A fitted model's guesses for possibly hypothetical materials.

When rhombohedral SmTeI (R-3m, #166) is calculated with ML-r2SCAN+rVV10 (remark: 4f levels left out), the predicted band gap with spin-orbit coupling is 1.50 eV.
We ran ML-DFT (r2SCAN) on monoclinic intermetallic Zr<sub>8</sub>Ti<sub>9</sub>Al<sub>3</sub>Cr<sub>4</sub> (P2<sub>1</sub>/m, #11) and found that its states at the Fermi level is 0.82 per eV per atom.
We ran ML-DFT (r2SCAN) on orthorhombic NiRh<sub>3</sub>Si<sub>2</sub> (nickel rhodium silicide) (Pccm, #49) and found that its lowest plasma frequency is 2.58 eV.
We ran ML-DFT (r2SCAN) on monoclinic intermetallic Pd<sub>2</sub>ScAl (Cm, #8) and found that its width of hyperbolic range is 0.000 eV.
When Rb4CaPu3O12 (Im-3m) is calculated with ML-DFT (r2SCAN), the distance to the next valence band of its spin is 0.291 eV.
When Ta2Mn17 (Cm) is calculated with ML-DFT (r2SCAN), the magnetic moment is 0.002 μB per atom.
When tetragonal HgZnSe<sub>2</sub> (mercury zinc selenide) (P-4m2, #115) is calculated with ML-DFT (r2SCAN), the elastic constant (C12) is 33 GPa.
We ran ML-DFT (r2SCAN) on orthorhombic intermetallic Mg<sub>3</sub>V<sub>3</sub>Ni<sub>8</sub>Ir<sub>6</sub> (Pmm2, #25) and found that its elastic constant (C33) is 345 GPa.